# Machine-learning estimates (not calculations)

monoclinic ZrCu2As8Se8S3 (Cc) | ML-r²SCAN+rVV10 (remark: without LO-TO splitting) | highest zone-center phonon 365 cm⁻¹
hexagonal Sc2Er(10-12) (P6/mmm) | ML-r²SCAN+rVV10 | surface energy 1.4 J/m²